# Machine-learning estimates for known or invented materials

Formula, Symmetry, System, Theory, Remark, Result
V(110) on CuAlS2(101), -, -, ML-r2SCAN+rVV10 with HSE06 band edges, this method failed a lab check, electron barrier 1.35 eV
amorphous Si0.58K0.42O0.471N0.599, -, -, ML-r2SCAN, a learned potential made the glass, static dielectric constant 8.2
Zr6Co7, R-3m, (0001) surface, ML-r2SCAN+rVV10, -, surface energy 2.27 J/m²
Li3CuF6, "Ia-3, cubic", -, ML-r2SCAN+U, -, mean electron effective mass 15.8 electron masses
CrAsS, "Pca21, orthorhombic", -, ML-r2SCAN and HSE06, -, electronic permittivity 12.0
Y2H3Te, "P-3m1, trigonal", -, ML-r2SCAN, -, formation energy -1.01 eV per atom
Y3ThBe4Mo6N19, "P-1, triclinic", -, ML-r2SCAN, -, estimated band gap 1.96 eV
Rb9CePu2Hf2Np4Se18, "C2/m, monoclinic", -, ML-r2SCAN+rVV10, -, formation energy -1.77 eV per atom
Ti3AlV9Ga2Co, Pm, -, ML-r2SCAN, -, plasma frequency 1.83 eV
Na2Se(110)/AlP(110) heterostructure, -, -, ML-r2SCAN+rVV10 with HSE06 band edges, -, valence offset (film less substrate) -0.82 eV
Ca3NbB4Ir5Rh2, "C2, monoclinic", -, ML-r2SCAN, -, shear modulus 87 GPa
CaBi, "Cmcm, orthorhombic", (0 1 0) surface, ML-r2SCAN, -, work function 2.95 eV
C6H8N2O4, P21/c, -, ML-r2SCAN+rVV10, -, hole mass 7.0 m_e
AtBr, "Cmc21, orthorhombic", -, ML-r2SCAN+rVV10, -, shear modulus 5.3 GPa
Mg3Si3Te2As7, I212121, (112) surface, ML-r2SCAN, -, ionization potential 5.12 eV
FrRb2Sb, "P21, monoclinic", -, ML-r2SCAN, without LO-TO splitting, highest zone-center phonon frequency 118 cm⁻¹
CoSn2–AlN(000-1) interface, -, -, ML-r2SCAN with HSE06 band edges, this method failed a lab check, electron barrier 3.33 eV
GaN with an a-Nd0.5Zn0.5O0.91N0.23 overlayer, -, -, ML-r2SCAN with hybrid band edges, a learned potential made the glass; this method failed a lab check; 4f levels left out, electron barrier 0.38 eV
Ti2AlN, "R-3m, rhombohedral", -, "ML-r2SCAN, quasi-harmonic to first order", -, mean linear thermal expansion at 300 K by r2SCAN 7.7 10⁻⁶/K
amorphous (Sc2O3)0.538(SiO2)0.462, -, -, an ML model of a learned potential, -, density 3.40 g/cm³
Mo(110) on Si-ended Mo5Si3(110) (W5Si3 structure), -, -, ML-r2SCAN+rVV10, this method failed a lab check, work of separation 4.37 J/m²
"Mg2Si(111) on top of NiWO4(120), lattice match 2", -, -, ML-r2SCAN+rVV10, this method failed a lab check, work of separation 1.19 J/m²
ZrTeS, "C2/m, monoclinic", -, ML-PBEsol, -, estimated band gap 0.00 eV
Ag2HgSnTe3S, Cm, C on Hg's site, ML-DD-RSH-CAM, further charges may be stable, transition level above valence band (+1/0) 0.26 eV
Ni2UO4(SnO3), P21, -, ML-r2SCAN, -, mean lattice thermal conductivity with one isotope of each element at 300 K by the Boltzmann equation in r2SCAN 4.6 W/(m K)
Si2N2O(110) on top of InGaO3(10-12), -, -, ML-r2SCAN+rVV10, this method failed a lab check, work of separation 2.25 J/m²
SrY2S4, "Pnma, orthorhombic", "substitutional lithium on the strontium site, in the growth that favours it most", ML-r2SCAN with HSE06 band edges, further charges may be stable, formation energy with Fermi level in mid gap 0.53 eV
R3m KNO3(11-20) on P42/nmc ZrO2(100), -, -, ML-r2SCAN+rVV10 with HSE06 band edges, -, valence offset (film less substrate) -1.09 eV
ScAsSe3, "P21/m, monoclinic", substitutional chromium on the scandium site, ML-r2SCAN+rVV10 with HSE06 band edges, further charges may be stable, transition level above valence band (+1/0) 0.01 eV
Br2Sn2Se3, "R-3m, rhombohedral", (01-18) surface, ML-r2SCAN+rVV10, -, surface energy 0.27 J/m²
Pt(111)/Si-ended X1 oxyorthosilicate-structured La2SiO5(010) interface, -, -, ML-r2SCAN+rVV10, this method failed a lab check, work of separation 1.01 J/m²
4H-SiC with an a-SnO1.45N0.36 overlayer, -, -, ML-r2SCAN with hybrid band edges, a learned potential made the glass; this method failed a lab check, electron barrier -1.63 eV